Machine-learning estimates, not calculations

formula, theory, remark, ideal work of separation (W_sep) [J m⁻²]
PbFCl-type BaHBr(001)/emplectite BiCuS2(001) interface, ML-estimated r2SCAN+rVV10, -, 0.3
α-MoGe2(100)/orthorhombic Ag2BaSnSe4(010) interface, ML-estimated r2SCAN+rVV10, this method failed a lab check: work of separation, 1.4
hexagonal Pt2Si3(10-10)/orthorhombic CuSbS2(001) interface, ML-estimated r2SCAN+rVV10, this method failed a lab check: work of separation, 1
hexagonal Zr3Al3C5(0001)/tetragonal AgAlS2(101) interface, ML-estimated r2SCAN+rVV10, this method failed a lab check: work of separation, 1.7